compound; space group; functional; result
Nb5V4Mn; P4/mmm; ML-r2SCAN; estimated band gap with spin-orbit coupling 0.0 eV
rhombohedral PdRu3Ca2; R-3m, #166; ML-r2SCAN; states at the Fermi level 0.64 per eV per atom
titanium nitride (100) [Fm-3m]/indium phosphide (110) [F-43m] stack; -; ML-r²SCAN+rVV10; interface dipole -1.7 eV
orthorhombic Al4IrCa; Cmcm, #63; ML-r2SCAN; daylight through a 10 nm film 27 %
rhombohedral Ag12Er4I9Br3Cl12; R3, #146; ML-r²SCAN+rVV10; density 5.4 g/cm³
K5As2; C2/c; ML-r2SCAN; highest plasma frequency 0.8 eV
monoclinic ZnTe2O5; P2_1/c, #14; ML-r²SCAN shifted to the HSE06 gap; estimated onset above band gap 0.10 eV
orthorhombic CrNdSe3; Pnma, #62; ML-r2SCAN; distance to the next valence band of its spin 0.05 eV